1. Zr2TaGa2Ir3 (R3m, No. 160): ML-r²SCAN d ln μ/d ln V of the magnetic moment μ 1.83
2. CdBe2O3 (Cc), at 300 K: ML-r²SCAN coherences' conductivity κC as a percentage of total lattice thermal conductivity 3.5
3. CaSrZn2Ge2 (P-3m1, No. 164): ML-r²SCAN ε1 at 633 nm 10.5
4. HfZrCSe (P-6m2, No. 187): ML-r²SCAN longitudinal sound velocity 5.89 km s⁻¹